Machine-learning estimates, not calculations

surrogate r²SCAN+rVV10 run on Pm-3m TaIr3(100) on top of P42/mnm TaO2(100) finished: work of separation per unit area = 3.2 J m-2
surrogate r²SCAN+rVV10 run on I4/mmm MoSi2(101) on top of P63/mcm Y5Si3(10-10) finished: work of separation per unit area = 3.44 J m-2